Approximate values from a learned model for possibly hypothetical materials (not simulated directly).

Calculations on Ca₂BiO₆As in Cmc2₁ with ML-DFT (r2SCAN) yield a high-frequency relative permittivity of 3.56. With ML-r²SCAN+rVV10, we obtain for monolayer α-In₂Se₃ (tetrahedral indium down) supported on silver(111) a work per unit area to rigidly separate the interface of 0.55 J m-2. Calculations on Rh₂CoGa₉Dy₆ in Imm2 with ML-DFT (r2SCAN) yield a shear modulus of 54 GPa. Calculations on HgPd₈Tl₃ in P2/m with ML-DFT (r2SCAN) yield a shear modulus of 35.3 GPa. With ML-DD-RSH-CAM with spin-orbit coupling, we obtain for Ga₄HgP₄S in R3m a predicted bandgap of 2.13 eV. Calculations on the (10-10) surface of Mn3Ge in P63/mmc with an ML model of the study of adsorption in HSE06+D4 (starting from r²SCAN's structures) yield an E_ads(Cl) from HSE06+D4 of -1.53 eV. Calculations on sodium(110) deposited on FeSi-structured cobalt monosilicide (110) with ML-r²SCAN+rVV10 (remark: this method failed a lab check) yield a work of separation W_sep of 1.46 J m-2. Calculations on CsCrCl4 in P4/n with ML-r²SCAN+U (remark: without LO-TO splitting) yield a top zone-centre optical mode of 378 cm⁻¹. With ML-r²SCAN+rVV10 with HSE06 band edges, we obtain for Fe(110) on LaScO3(100) (orthorhombic perovskite structure) a Schottky barrier Φ_n of 1.88 eV. With ML-DFT (r2SCAN), we obtain for K₂CdSc₂O₈·2H₂O in P1̄ (remark: without LO-TO splitting) a top zone-centre optical mode of 3775 cm⁻¹. Calculations on a Tl_Pb center in PbCaO₃ in P1̄ with ML-DD-RSH-CAM (remark: further charges may be stable) yield a (+1/0) charge transition level above the VBM of 1.50 eV. Calculations on Cu on P's site in Cu7Ag2Hg6PO19 in P-1 (in the growth that favours it most) with ML-r²SCAN with HSE06 band edges (remark: further charges may be stable) yield an energy of defect formation with the Fermi level at the gap centre of 2.38 eV.